Machine-learning estimates, not calculations

Crystal, Theory, Remark, Work of separation (WoS) [J m-2]
R-3m PdCoO2(0001) on F-43m BN(111)B, ML-estimated r2SCAN+rVV10, this method failed a lab check: work of separation, 4.98
Pnma MoGe2(100) on Pnma PdGe(011), ML-estimated r2SCAN+rVV10, -, 2.42
monoclinic MoTe2(001) on a trigonal MgO2H2(0001) substrate, ML-estimated r2SCAN+rVV10, this method failed a lab check: work of separation, 0.26
tetragonal FePt(101) on a rhombohedral FeBO3(0001) substrate, ML-estimated r2SCAN+rVV10, this method failed a lab check: work of separation, 1.11